{"compound": "BH3Hf4", "space_group": "Pm-3m", "method": "ML-r2SCAN", "formation energy [eV per atom]": -0.49}
{"compound": "NaMg2AlZnS5", "space_group": "I-4m2", "system": "at 300 K", "method": "ML-r2SCAN", "isotopically pure lattice thermal conductivity [W/(m K)]": 7.7}
{"compound": "CuZn(110) bonded to LaInO3(010)", "method": "ML-r²SCAN+rVV10 with HSE06 band edges", "electron barrier [eV]": 1.89}
{"compound": "DyRhPd intermetallic", "space_group": "P6_3mc", "method": "ML-r2SCAN", "phonon-limited resistivity at 300 K [μΩ cm]": 26.8}
{"compound": "Bi7Ga4In2SbTh2", "space_group": "P4mm", "method": "ML-r²SCAN, from the Fermi surface", "mean plasma frequency [eV]": 3.84}
{"compound": "Fe3Si/Si(001), with interfacial Mg", "method": "ML-r²SCAN with HSE06 band edges", "remark": "this method failed a lab check", "electron barrier [eV]": 0.43}
{"compound": "PdAu4Zn3", "space_group": "I4/mmm", "method": "ML-r2SCAN", "estimated band gap [eV]": 0.00}
{"compound": "SrLa3Pt2 intermetallic", "space_group": "C2/c", "system": "(011)-oriented surface", "method": "ML-r2SCAN", "surface energy [J/m²]": 0.66}